{"compound": "tetragonal TaNb2RuW4S", "space_group": "P4/mmm, no. 123", "method": "ML-r2SCAN meta-GGA", "absorption of a small sphere in water (700 to 1350 nm) [μm²/μm³]": 3.28}
{"compound": "tetragonal MgHf4Ba", "space_group": "P4/mmm, no. 123", "method": "ML-r2SCAN meta-GGA", "absorption of a small sphere in water (700 to 1350 nm) [μm²/μm³]": 4.93}
{"compound": "monoclinic La4Rb2SbC", "space_group": "P2/m, no. 10", "method": "ML-r²SCAN+rVV10", "absorption of a small sphere in water (700 to 1350 nm) [μm²/μm³]": 10.4}
{"compound": "tetragonal V2Os", "space_group": "I4/mmm, no. 139", "method": "ML-r2SCAN meta-GGA", "absorption of a small sphere in water (700 to 1350 nm) [μm²/μm³]": 3.56}